Approximate values: calculated results with some random noise added.

The predicted Gibbs free energy of grain boundary segregation for the Au(Ag) alloy at 600 K, using approximate r²SCAN, is about 0.02 eV.
Our approximate r2SCAN+rVV10 with HSE06 band edges estimate of the n-type Schottky barrier height for CuZn(110) on Zr-ended CaZrO3(010) (orthorhombic perovskite structure) is 1.7 eV.
The entry for a substitutional Be impurity at the Ga site complexed with a substitutional Mg impurity at the Ga site in gallium nitride GaN (remark: the host may rearrange around Be_Ga–Mg_Ga(+1)) records the approximate HSE06 (-1/+1) level's depth below the conduction band minimum as about 3.27 eV.
For the valence band offset E_v(In0.25Ga0.75N) − E_v(GaN) for the In0.25Ga0.75N-on-GaN(0001) heterointerface, the approximate r²SCAN value is about 0.15 eV.
The short answer is that the approximate HSE06 change in the band offsets of Al0.5Ga0.5As relative to GaAs for Bi_As at the Al0.5Ga0.5As/GaAs(001) interface (1.56×10¹⁴ atoms/cm²) is about -0.02 eV.
The table lists the approximate HSE06 complex binding energy (neutral pair from neutral constituents, positive if bound) for a substitutional In impurity at the Sn site complexed with a substitutional Nb impurity at the Sn site in rutile SnO2 as about 3.14 eV.
For K migration by the interstitial mechanism in HfO2 (P21/c, monoclinic, charge +1), approximate HSE06 gives the E_m along [0 1 0] as 1.68 eV.
